Surrogate-model predictions

| Formula | Theory | Remark | Ideal work of separation [J m-2] |
|---|---|---|---|
| cubic ThSe(100) on top of cubic PrHg(100) | ML-estimated r2SCAN+rVV10 | - | 1.38 |
| orthorhombic Ca2GeO4(010) on top of tetragonal CuAlS2(101) | ML-estimated r2SCAN+rVV10 | - | 1.71 |
| Mo(110)/TaN-terminated TaN(0001) (ε-TaN type) | ML-estimated r2SCAN+rVV10 | this method has passed no lab check, and failed one on pairs that react | 3.81 |
| P4/mbm Hf3Ge2(100) on Pnma Ni2Ge(100) | ML-estimated r2SCAN+rVV10 | - | 4.24 |
| hexagonal Sr(10-10) on top of hexagonal MoC(11-20) | ML-estimated r2SCAN+rVV10 | - | 2.12 |
| P63/mmc C(0001) on P6/mmm SrAg5(10-10) | ML-estimated r2SCAN+rVV10 | - | 0.69 |
| rhombohedral Ni3S2(10-11) on top of hexagonal Ti(10-11) | ML-estimated r2SCAN+rVV10 | - | 3.98 |
| tetragonal TiH2(112) on top of cubic PdCu3(110) | ML-estimated r2SCAN+rVV10 | - | 2.68 |
| Pt(001)/olivine-structured BeAl2O4(101) | ML-estimated r2SCAN+rVV10 | this method failed a lab check: a work of adhesion's change between two substrates | 1.72 |
| tetragonal PdHg(110) on top of cubic CaF2(111) | ML-estimated r2SCAN+rVV10 | this method failed a lab check: work of separation | 0.3 |
| TaN(11-20) (P-6m2) on top of trigonal AlAsO4(01-12) | ML-estimated r2SCAN+rVV10 | this method failed a lab check: work of separation | 2.5 |
| orthorhombic Zr3AlN(021) on top of orthorhombic GeAsSe(001) | ML-estimated r2SCAN+rVV10 | this method failed a lab check: work of separation | 2.14 |
| cubic Rb2PtCl6(100) on top of tetragonal K2PdCl4(001) | ML-estimated r2SCAN+rVV10 | - | 0.6 |
| orthorhombic Y3Ge5(001) on top of hexagonal AlB2(10-11) | ML-estimated r2SCAN+rVV10 | - | 1.79 |
| cubic BeTe(111)B on top of trigonal La2O3(01-11) | ML-estimated r2SCAN+rVV10 | - | 1.23 |
| orthorhombic FeAl6(111) on top of tetragonal Hf3Ge2(110) | ML-estimated r2SCAN+rVV10 | - | 3.1 |